Values estimated by a neural network for materials that may not exist (not first-principles results)

Task: estimate the ML-r2SCAN+rVV10 result for melt-quenched amorphous silicon-antimony-tellurium (3 at.% Si, 36 at.% Sb and 61 at.% Te) (remark: a learned potential made the glass).
Answer: ΔE_form 0.01 eV atom⁻¹

Q: What does ML-r2SCAN+rVV10 give for melt-quenched amorphous SnTeSe (atomic ratio Sn:Te:Se = 21:72:7) (remark: a learned potential made the glass)?
A: The ΔE_form is -0.01 eV atom⁻¹.

Task: estimate the ML-r2SCAN+rVV10 result for melt-quenched amorphous SiC₀.₂₆₂N₀.₂₇₇ (density 2.412 g/cm³) (remark: a learned potential made the glass).
Answer: ΔE_form -0.06 eV atom⁻¹

Task: estimate the ML-r2SCAN+rVV10 result for melt-quenched amorphous NbSeS (atomic ratio Nb:Se:S = 25:60:15) (remark: a learned potential made the glass).
Answer: ΔE_form -0.61 eV atom⁻¹

Task: estimate the ML-r2SCAN+rVV10 result for melt-quenched amorphous Zn₂₇.₅In₁₂.₆Ga₂.₇Sn₂.₃O₅₅ (remark: a learned potential made the glass).
Answer: ΔE_form -1.66 eV atom⁻¹

Q: What does ML-DFT-r2SCAN give for amorphous Zr93W7 (remark: a learned potential made the glass)?
A: The ΔE_form is 0.16 eV atom⁻¹.

Q: What does ML-r2SCAN+rVV10 give for melt-quenched amorphous HfNiCN (atomic ratio Hf:Ni:C:N = 60:12:12:16, density 2.156 g/cm³) (remark: a learned potential made the glass)?
A: The ΔE_form is -0.76 eV atom⁻¹.

Task: estimate the ML-r2SCAN+rVV10 result for amorphous Ge41Sn40W15Al4 oxide (remark: a learned potential made the glass).
Answer: ΔE_form -1.81 eV atom⁻¹

Task: estimate the ML-r2SCAN+rVV10 result for melt-quenched amorphous La₂₈.₂Si₁₁.₅O₅₀N₁₀.₂ (remark: a learned potential made the glass).
Answer: ΔE_form -3.20 eV atom⁻¹

Q: What does ML-r2SCAN+rVV10 give for melt-quenched amorphous GeSiSe (atomic ratio Ge:Si:Se = 18:37:45) (remark: a learned potential made the glass)?
A: The ΔE_form is -0.16 eV atom⁻¹.

Task: estimate the ML-r2SCAN+rVV10 result for amorphous W46Se43Te11 (remark: a learned potential made the glass).
Answer: ΔE_form -0.16 eV atom⁻¹

Task: estimate the ML-DFT-r2SCAN result for a-NiAlTa (atomic ratio Ni:Al:Ta = 58:27:15) (remark: a learned potential made the glass).
Answer: ΔE_form -0.33 eV atom⁻¹

Q: What does ML-DFT-r2SCAN give for a-MgLa (atomic ratio Mg:La = 62:38) (remark: a learned potential made the glass)?
A: The ΔE_form is -0.01 eV atom⁻¹.

Task: estimate the ML-r2SCAN+rVV10 result for melt-quenched amorphous Zr₂₂.₂Pb₁₆.₇O₆₁.₁ (remark: a learned potential made the glass).
Answer: ΔE_form -2.81 eV atom⁻¹

Q: What does ML-r2SCAN+rVV10 give for melt-quenched amorphous InGeSeS (atomic ratio In:Ge:Se:S = 19:19:4:58) (remark: a learned potential made the glass)?
A: The ΔE_form is -0.44 eV atom⁻¹.

Q: What does ML-r2SCAN+rVV10 give for melt-quenched amorphous TaGeSe (atomic ratio Ta:Ge:Se = 34:16:50) (remark: a learned potential made the glass)?
A: The ΔE_form is -0.60 eV atom⁻¹.

Q: What does ML-r2SCAN+rVV10 give for amorphous Hf82Ta13Al5 oxide (remark: a learned potential made the glass)?
A: The ΔE_form is -3.62 eV atom⁻¹.

Task: estimate the ML-r2SCAN+rVV10 result for amorphous Si84Al11Cr3B2 oxide (remark: a learned potential made the glass).
Answer: ΔE_form -2.97 eV atom⁻¹

Q: What does ML-r2SCAN+rVV10 give for amorphous C52H25Si23 at 2.401 g/cm³ (remark: a learned potential made the glass)?
A: The ΔE_form is 0.25 eV atom⁻¹.

Q: What does ML-r2SCAN+rVV10 give for melt-quenched amorphous Ba₂₇.₈Si₁₁.₄Ta₂.₉O₅₇.₉ (remark: a learned potential made the glass)?
A: The ΔE_form is -3.18 eV atom⁻¹.

Task: estimate the ML-r2SCAN+rVV10 result for melt-quenched amorphous Ta₁₆.₂Ti₇.₄Te₇O₆₉.₄ (remark: a learned potential made the glass).
Answer: ΔE_form -2.68 eV atom⁻¹

Task: estimate the ML-r2SCAN+rVV10 result for melt-quenched amorphous Zn₂₃.₆W₈.₃In₅.₁Sn₂.₄O₆₀.₇ (remark: a learned potential made the glass).
Answer: ΔE_form -1.83 eV atom⁻¹

Q: What does ML-r2SCAN+rVV10 give for amorphous Y62Hf38 oxynitride with 15% N (remark: a learned potential made the glass)?
A: The ΔE_form is -3.47 eV atom⁻¹.

Task: estimate the ML-r2SCAN+rVV10 result for melt-quenched amorphous Al₂₆.₂Si₁₀Mg₂.₃O₆₁.₅ (remark: a learned potential made the glass).
Answer: ΔE_form -3.13 eV atom⁻¹